Estimated by a model fitted to DFT

compound & symmetry & system & functional & result \\
\hline
InP & F-43m & interstitial Ni diffusion, zinc-blende, charge +1 & estimated r2SCAN & diffusion barrier 0.51 eV \\
Ta & Im-3m & F migration by the vacancy mechanism, bcc, on Ta's site, paired with a vacancy of Ta & ML-estimated r2SCAN & migration barrier 1.26 eV \\
ZnTe & F-43m & S migration by the interstitial mechanism, zinc-blende, charge -2 & ML-estimated HSE06 & rate-limiting migration barrier 1.21 eV \\
zinc-blende AlAs & - & 0 state of Si on interstitial sites & surrogate HSE06 & migration barrier 0.86 eV \\
YOF & R-3m & interstitially diffusing Ru with charge +4, rhombohedral & estimated HSE06 & migration barrier 2.41 eV \\
rhombohedral LiTaO3 & - & B interstitial [-1] & surrogate r2SCAN & migration barrier 1.35 eV \\
SiC & - & +1 state of the Ni_C–V_C complex, 4H & ML-r2SCAN & kinetic barrier to long-range diffusion 4.73 eV \\
HfSiO4 & I41/amd & interstitial Sb diffusion, zircon-type, charge 0 & surrogate HSE06 & hopping barrier for long-range diffusion 0.47 eV \\
β-Ga2O3 & - & N_i with charge -3 & surrogate r2SCAN & migration enthalpy 1.52 eV \\
Y2O3 & - & Hf in interstitial configuration in charge state +4, bixbyite & surrogate r2SCAN & rate-limiting migration barrier 2.05 eV \\
Al2O3 & - & Nb(Al) diffusing via V(Al), q = -1, corundum & ML-predicted HSE06 & migration barrier 2.7 eV \\
BN & F-43m & interstitial Co diffusion, zinc-blende, charge 0 & ML-predicted r2SCAN & migration barrier 0.71 eV \\
TiN & - & Ba_Ti with a neighbouring V_Ti, rock-salt & ML-r2SCAN & migration barrier 4.02 eV \\
zinc-blende CdTe & - & vacancy-assisted N on Te sites (with V_Te) in charge state -1 & ML-estimated HSE06 & hopping barrier for long-range diffusion 1.93 eV \\
Cu2O & - & Cr in interstitial configuration [+3], cuprite & ML-r2SCAN & long-range migration barrier 0.65 eV \\
rutile GeO2 & - & 0 state of W interstitial & ML-predicted r2SCAN & rate-limiting migration barrier 1.67 eV \\
BeO & P63mc & S migration by the vacancy mechanism, wurtzite, on O's site, paired with a vacancy of O, charge +2 & ML-estimated r2SCAN & migration barrier 2.66 eV \\
Si2N2O & - & mobile interstitial Mo carrying total charge +1, orthorhombic & ML-predicted r2SCAN & migration energy 0.49 eV \\
C & - & interstitial Sb atom [+1], diamond-cubic & surrogate HSE06 & hopping barrier for long-range diffusion 5.68 eV \\
GaAs & F-43m & Ta hopping via vacancies, zinc-blende, on Ga's site, paired with a vacancy of Ga, charge -1 & ML-r2SCAN & migration barrier 2.03 eV \\
ZnO & P63mc & germanium migration by the vacancy mechanism, wurtzite, on Zn's site, paired with a vacancy of Zn, charge -2 & estimated HSE06 & migration barrier 1.38 eV \\
HfO2 & Pca21 & Te migration by the vacancy mechanism, polar orthorhombic, on O's site, paired with a vacancy of O, charge 0 & estimated r2SCAN & migration barrier 3.03 eV \\
TiO2 & I41/amd & Mn migration by the interstitial mechanism, anatase, charge +4 & surrogate HSE06 & hopping barrier for long-range diffusion 1.29 eV \\
GaN & - & mobile interstitial F, q = +1, wurtzite & surrogate HSE06 & migration barrier 2.2 eV \\